These calculated values have been blurred a little, so none is exact.

For the lowest energy found relative to the nearest pair (charge -1, 4.94 Å apart) for a titanium–nitrogen defect pair (Ti_Zr–N_O) in monoclinic zirconia, the approximate DFT-r2SCAN value is about 0.1 eV.
Evaluating the lowest energy found relative to the nearest pair (charge 0, 3.61 Å apart) for a fluorine–aluminum defect pair (F_O–Al_Sn) in tetragonal rutile tin dioxide with approximate DFT-r2SCAN gives about 0.6 eV.
Entry for As on Ge's site next to B on Ge's site in diamond-cubic Ge (Fd-3m): approximate DFT-r2SCAN lowest energy found relative to the nearest pair (charge 0, 5.68 Å apart) = about 0.15 eV.
For a nitrogen–nitrogen defect pair (N_O–N_O) in zircon (ZrSiO4), the lowest energy found relative to the nearest pair (charge -2, 4.21 Å apart) expected from approximate DFT-r2SCAN is 0.02 eV.
For Cd on Ga's site next to O on N's site in wurtzite GaN (P63mc), we find the approximate DFT-r2SCAN lowest energy found relative to the nearest pair (charge 0, 4.54 Å apart) to be about 0.4 eV.
The value we adopt for the approximate DFT-r2SCAN lowest energy found relative to the nearest pair (charge -2, 5.15 Å apart) of a strontium–nitrogen defect pair (Sr_La–N_O) in hexagonal lanthanum oxide (P-3m1, #164) is about -0.1 eV.
With approximate DFT-r2SCAN, the lowest energy found relative to the nearest pair (charge +4, 4.03 Å apart) for a vacancy–vacancy defect pair (V_O–V_O) in baddeleyite (zirconia) is about -0.2 eV.
The table lists the approximate DFT-r2SCAN lowest energy found relative to the nearest pair (charge 0, 3.96 Å apart) for F on O's site next to Ga on Zr's site in monoclinic ZrO2 (P21/c) as 0.21 eV.
For a vacancy–silver defect pair (V_O–Ag_Zn) in B4 zinc oxide, the lowest energy found relative to the nearest pair (charge +1, 3.79 Å apart) at the approximate DFT-r2SCAN level of theory is 1.11 eV.
The predicted lowest energy found relative to the nearest pair (charge +1, 4.0 Å apart) for B on Si's site next to a vacancy of O in Si2N2O (Cmc21), using approximate DFT-r2SCAN, is about 2.83 eV.
This section concerns a titanium–carbon defect pair (Ti_Hf–C_O) in polar orthorhombic hafnium oxide (Pca2_1, #29), whose lowest energy found relative to the nearest pair (charge -2, 4.59 Å apart) in approximate DFT-r2SCAN is 1.0 eV.
Density functional theory with approximate DFT-r2SCAN puts the lowest energy found relative to the nearest pair (charge +1, 4.52 Å apart) for a vacancy–lutetium defect pair (V_O–Lu_Hf) in monoclinic hafnium oxide (P2_1/c, #14) at about 0.25 eV.
We consider a zirconium–silicon defect pair (Zr_Ga–Si_Ga) in beta-gallium oxide, for which the approximate DFT-r2SCAN lowest energy found relative to the nearest pair (charge +2, 4.47 Å apart) is about 0.11 eV.
The lowest energy found relative to the nearest pair (charge -2, 4.91 Å apart) obtained with approximate DFT-r2SCAN for La on Zr's site next to N on O's site in ZrSiO4 (I41/amd) is -0.45 eV.
Here the lowest energy found relative to the nearest pair (charge -3, 4.76 Å apart) for In on Sn's site next to Zn on Sn's site in rutile SnO2 (P42/mnm) is given by approximate DFT-r2SCAN as -0.23 eV.
System: a fluorine–aluminum defect pair (F_O–Al_Y) in C-type yttrium oxide; functional: approximate DFT-r2SCAN; lowest energy found relative to the nearest pair (charge +1, 4.51 Å apart): 0.67 eV.
